{"compound": "Ti₄P₃/GaN (101̄0) interface", "method": "ML-r2SCAN with HSE06 band edges", "remark": "this method failed a lab check", "electron barrier [eV]": 0.8}
{"compound": "Hf₃Ge₂/AlGaN₂ (0001̄) interface", "method": "ML-r2SCAN with HSE06 band edges", "remark": "this method failed a lab check", "electron barrier [eV]": 1.9}
{"compound": "Ta2Ni on InGaP2(110)", "method": "ML-r2SCAN with HSE06 band edges", "remark": "this method failed a lab check", "electron barrier [eV]": 0.8}
{"compound": "Yb/AlN (0001) interface", "method": "ML-r2SCAN with HSE06 band edges", "remark": "this method failed a lab check", "electron barrier [eV]": 2.2}
{"compound": "ZrGa₂/AlGaN₂ (101̄0) interface", "method": "ML-r2SCAN with HSE06 band edges", "remark": "this method failed a lab check", "electron barrier [eV]": 1.5}
{"compound": "PdSb₂/6H-SiC (0001̄) interface", "method": "ML-r2SCAN with HSE06 band edges", "remark": "this method failed a lab check", "electron barrier [eV]": 1.3}
{"compound": "ScAg4 on AlN(000-1)", "method": "ML-r2SCAN with HSE06 band edges", "remark": "this method failed a lab check", "electron barrier [eV]": 2.2}
{"compound": "OsB₂/O-terminated diamond (001) interface", "method": "ML-r2SCAN with HSE06 band edges", "remark": "this method failed a lab check", "electron barrier [eV]": 3.2}
{"compound": "WSi₂/Ge (110) interface", "method": "ML-r2SCAN with HSE06 band edges", "remark": "this method failed a lab check", "electron barrier [eV]": 0.6}
{"compound": "YB₂/c-BN (110) interface", "method": "ML-r2SCAN with HSE06 band edges", "remark": "this method failed a lab check", "electron barrier [eV]": 2.5}
{"compound": "Hf₂Ga/diamond (111) interface", "method": "ML-r2SCAN with HSE06 band edges", "remark": "this method failed a lab check", "electron barrier [eV]": 4.1}
{"compound": "Mg5Ga2 on O-terminated diamond(001)", "method": "ML-r2SCAN with HSE06 band edges", "remark": "this method failed a lab check", "electron barrier [eV]": 3.7}
{"compound": "La5Si3 on ZnO(10-10)", "method": "ML-r2SCAN with HSE06 band edges", "remark": "this method failed a lab check", "electron barrier [eV]": -0.3}
{"compound": "NbC/Si (001) interface, with interfacial La", "method": "ML-r2SCAN with HSE06 band edges", "remark": "this method failed a lab check", "electron barrier [eV]": 0.3}
{"compound": "Y₂C/GaN (101̄0) interface", "method": "ML-r2SCAN with HSE06 band edges", "remark": "this method failed a lab check", "electron barrier [eV]": 0.8}
{"compound": "PtGa₂/Si (001) interface, with interfacial Hf", "method": "ML-r2SCAN with HSE06 band edges", "remark": "this method failed a lab check", "electron barrier [eV]": 0.5}
{"compound": "WNi₄/Si (111) interface, with interfacial Se", "method": "ML-r2SCAN with HSE06 band edges", "remark": "this method failed a lab check", "electron barrier [eV]": 0.4}
{"compound": "ScRu/ZnO (0001̄) interface", "method": "ML-r2SCAN with HSE06 band edges", "remark": "this method failed a lab check", "electron barrier [eV]": -0.1}
{"compound": "Mo₃Ge/Si (110) interface, with interfacial Pt", "method": "ML-r2SCAN with HSE06 band edges", "remark": "this method failed a lab check", "electron barrier [eV]": 0.6}
{"compound": "LaPd5 on AlGaAs2(001)", "method": "ML-r2SCAN with HSE06 band edges", "remark": "this method failed a lab check", "electron barrier [eV]": 1.0}
{"compound": "Nb₃Ga/4H-SiC (0001̄) interface", "method": "ML-r2SCAN with HSE06 band edges", "remark": "this method failed a lab check", "electron barrier [eV]": 1.5}
{"compound": "EuSi₂/Si (001) interface, with interfacial Ti", "method": "ML-r2SCAN with HSE06 band edges", "remark": "this method failed a lab check", "electron barrier [eV]": 0.4}
{"compound": "PtSn₂/SiGe (001) interface", "method": "ML-r2SCAN with HSE06 band edges", "remark": "this method failed a lab check", "electron barrier [eV]": 0.8}
{"compound": "PdGe on 4H-SiC(0001)", "method": "ML-r2SCAN with HSE06 band edges", "remark": "this method failed a lab check", "electron barrier [eV]": 1.6}
{"compound": "V₃Pt/GaSb (001) interface", "method": "ML-r2SCAN with HSE06 band edges", "remark": "this method failed a lab check", "electron barrier [eV]": 0.5}
{"compound": "Pd/Ge (110) interface", "method": "ML-r2SCAN with HSE06 band edges", "remark": "this method failed a lab check", "electron barrier [eV]": 0.7}
{"compound": "BaGe6 on 6H-SiC(0001)", "method": "ML-r2SCAN with HSE06 band edges", "remark": "this method failed a lab check", "electron barrier [eV]": 0.7}
{"compound": "Os on 4H-SiC(000-1)", "method": "ML-r2SCAN with HSE06 band edges", "remark": "this method failed a lab check", "electron barrier [eV]": 1.1}
{"compound": "V₂C/AlP (001) interface", "method": "ML-r2SCAN with HSE06 band edges", "remark": "this method failed a lab check", "electron barrier [eV]": 0.7}
{"compound": "PdZn/diamond (110) interface", "method": "ML-r2SCAN with HSE06 band edges", "remark": "this method failed a lab check", "electron barrier [eV]": 4.1}
{"compound": "ZrCu₅/GaAs (001) interface", "method": "ML-r2SCAN with HSE06 band edges", "remark": "this method failed a lab check", "electron barrier [eV]": 0.5}
{"compound": "FeSn/InAs (001) interface", "method": "ML-r2SCAN with HSE06 band edges", "remark": "this method failed a lab check", "electron barrier [eV]": -0.4}